Formula; Symmetry; System; Method; Lattice thermal conductivity in 100 nm grains [W/(m K)]
hexagonal CuSc₃O₅; P6₃/mmc; at 300 K; ML-DFT-r2SCAN; 6.5
monoclinic TaCoO(PO₄); P2₁/c; at 300 K; ML-r²SCAN+U; 2.91
monoclinic Rb₁₀Pu₃Np₂O₁₀F₂₀; P2₁/c; at 300 K; ML-r²SCAN+U; 0.55
LiPtRhO4; P42/mcm; at 300 K; ML-DFT-r2SCAN; 15.4
rhombohedral Li₂BaMg₂SiTe₂; R-3m; at 300 K; ML-DFT-r2SCAN; 2.14
monoclinic Cd₃Bi₃P₄O₁₆F₃; P2₁/c; at 300 K; ML-r²SCAN+rVV10; 0.97
orthorhombic AgSnO(PO₄); Pmmm; at 300 K; ML-DFT-r2SCAN; 1.59
monoclinic Sr₃Nd₄O₉; Cc; at 300 K; ML-DFT-r2SCAN; 1.53
monoclinic Na₂NiF₄; P2₁/c; at 300 K; ML-DFT-r2SCAN; 2.25
monoclinic InSbSe; Cm; at 300 K; ML-r²SCAN+rVV10; 2.11
tetragonal LaY₂O₄I; P4/mmm; at 300 K; ML-DFT-r2SCAN; 4.4
rhombohedral CaCoMn₃O₈; R-3m; at 300 K; ML-r²SCAN+U; 9.8
orthorhombic ordered Ge₀.₅Si₀.₅As; Pna2₁; at 300 K; ML-r²SCAN+rVV10; 8.9
triclinic NaMn(CO₃)₂; P-1; at 300 K; ML-r²SCAN+U; 3.27
orthorhombic SrCa₂S₃; Immm; at 300 K; ML-DFT-r2SCAN; 5.8
orthorhombic scandium oxysulfide (Sc₂O₂S); Immm; at 300 K; ML-DFT-r2SCAN; 10.3
Y3GaAs4O16; P21/c; at 300 K; ML-DFT-r2SCAN; 2.58
triclinic La₉InAg₂O₁₆; P-1; at 300 K; ML-DFT-r2SCAN; 1.67
stannite Cu₂CoSiS₄; -; at 300 K; ML-DFT-r2SCAN; 3.81
trigonal Na₄Gd₃Y₂I₂O₁₆; P321; at 300 K; ML-r²SCAN+U; 1.67
monoclinic (KrF₂)₂·HF; Cm; at 300 K; ML-r²SCAN+rVV10; 1.14
Nd2Ti2O5S2; I4/mmm; at 300 K; ML-DFT-r2SCAN; 3.72
hexagonal CaIn₂P₂; P6₃/mmc; at 300 K; ML-r²SCAN+rVV10; 3.55
triclinic LaGaW₂O₈; P-1; at 300 K; ML-DFT-r2SCAN; 1.89
orthorhombic Ba₂YGaS₅; Cmc2₁; at 300 K; ML-r²SCAN+rVV10; 1.82
monoclinic MgMn₅S₆; C2/m; at 300 K; ML-DFT-r2SCAN; 2.47
BaCaSeS; R3m; at 300 K; ML-r²SCAN+rVV10; 2.94
rhombohedral Nb₃W(PO₄)₆; R3; at 300 K; ML-r²SCAN+U; 1.34
Ag2CdSiSe2Te2; Fmm2; at 300 K; ML-DFT-r2SCAN; 0.417
rhombohedral Sr₃Ag₂S₄; R-3m; at 300 K; ML-r²SCAN+rVV10; 1.05
monoclinic WB₂O₆; C2/m; at 300 K; ML-r²SCAN+rVV10; 8.5
triclinic RaHfBe₃B₈O₁₈; P-1; at 300 K; ML-DFT-r2SCAN; 3.33